ML-r²SCAN+U predicts that the neutral O vacancy in Pb2ZrSnO6 in P4mm has a change in net magnetic moment per vacancy of -0.005 Bohr magnetons.